ZrC/InGaP<sub>2</sub> (110) metal-semiconductor junction by ML-r2SCAN → interfacial energy 0.24 J/m2
CdMgS (Cd fraction 0.625)/Hg<sub>0.375</sub>Mg<sub>0.625</sub>S<sub>0.625</sub>Se<sub>0.375</sub>, (001) orientation, at the in-plane lattice constant of GaAs by ML-HSE06+SOC (remark: this method failed a lab check) → CBO (second layer − the first layer) -0.34 eV
monoclinic ordered Mg<sub>0.5</sub>Cd<sub>0.5</sub>O (Cm), point defect F<sub>O</sub>, in the growth environment that most promotes this defect by ML-r²SCAN with HSE06 band edges (remark: further charges may be stable) → defect formation energy E^f for a mid-gap Fermi level -0.63 eV
TaGe<sub>2</sub>/CdSe (0001) metal-semiconductor junction by ML-r²SCAN with HSE06 band edges (remark: this method failed a lab check) → barrier height Φ<sub>Bn</sub> -0.26 eV
orthorhombic PaO(BO<sub>3</sub>) (Pmma) by ML-r²SCAN+rVV10 → effective mass of electrons 14.9 mₑ
rhombohedral Cs<sub>6</sub>Y<sub>2</sub>Tl<sub>6</sub>Pb<sub>3</sub> (R-3m) by ML-r2SCAN → room-temperature resistivity 147 μΩ cm
V2Sb2Zr (C2/m) by ML-r2SCAN → rigidity modulus 55 GPa
ferroelectric orthorhombic HfO<sub>2</sub> (100) grown on tetragonal Ga<sub>2</sub>AsP (100) [zincblende (110)] by ML-r²SCAN+rVV10 (remark: this method failed a lab check) → work of separation 0.95 J/m2
tetragonal BaSrCa<sub>2</sub>Zn (P4/mmm) by ML-r2SCAN → estimated E<sub>gap</sub> 0.00 eV
amorphous SiO2/HfO2 with an oxide layer of 75% Yb and 25% Ga by ML-r2SCAN (remark: a learned potential made the glass; this method failed a lab check; the HfO2 is largely crystalline) → threshold voltage shift ΔV<sub>th</sub> -0.182 V
orthorhombic PtSi (100) on a ferroelectric orthorhombic HfO<sub>2</sub> (100) substrate by ML-r²SCAN+rVV10 with HSE06 band edges (remark: this method failed a lab check) → barrier height Φ<sub>Bn</sub> 1.70 eV
orthorhombic La<sub>3</sub>Ag<sub>2</sub>Zn<sub>2</sub>Si<sub>4</sub> (Immm), (1 1 0) surface by ML-r2SCAN → electron work function 3.58 eV